# Surrogate-model predictions for possibly hypothetical materials (not calculations)

According to ML-r2SCAN with HSE06 band edges, Ti on K's site in K2BaTiS5 (P21) (in the growth that favours it most) (remark: further charges may be stable) has a formation energy with the Fermi level at midgap of 2.34 eV.
At the ML-r2SCAN meta-GGA level, the (10-1) face of Rb3Na3Be4Zn2P6 (C2/m) shows a surface energy of 0.47 J/m^2.